| compound | space group | theory | remark | predicted band gap [eV] |
|---|---|---|---|---|
| CrS₃ | P2₁ | ML-HSE06 hybrid DFT | - | 1.64 |
| NbCu₂Ni₂Rh | Cm | ML-HSE06 hybrid DFT | - | 0.00 |
| Ca₇Ga(BO₃)₆ | R3̄ | ML-HSE06 hybrid DFT | - | 0.00 |
| Ag₄HfTe₄ | I4̄2m | ML-HSE06 hybrid DFT | - | 2.18 |
| ZnC₄N₂S₄O₈F₁₂ | P2₁/c | ML-HSE06 hybrid DFT | - | 7.79 |
| FrBe₄TeRuS₂O₁₅ | P1̄ | ML-HSE06 hybrid DFT | - | 2.75 |
| MgHg₆HSBr₅ | P2₁ | an ML model of an optimally tuned hybrid with spin-orbit coupling | - | 3.27 |
| Li3Al6Cd3SbTe6Se10 | P-1 | ML-HSE06 hybrid DFT | - | 1.52 |
| InCrNbO7 | P-3 | ML-PBE0 | - | 4.48 |
| Ag₂PbI₄ | I4₁/amd | ML-HSE06 hybrid DFT | - | 2.84 |
| Na₃ZnH₅ | I4/mcm | ML-HSE06 hybrid DFT | - | 4.57 |
| LaNbO₄ | P1̄ | ML-DD-RSH-CAM with spin-orbit coupling | - | 6.45 |
| GaTiSe3 | P63/mmc | ML-HSE06 hybrid DFT | - | 0.08 |
| Ge₃H₅Mo₃O₈ | Cmc2₁ | ML-HSE06 hybrid DFT | - | 3.19 |
| SmTaO4 | Cmcm | ML-HSE06 hybrid DFT | 4f levels left out | 4.49 |
| Fe₃CoGe₂ | P3̄m1 | ML-HSE06 hybrid DFT | - | 0.00 |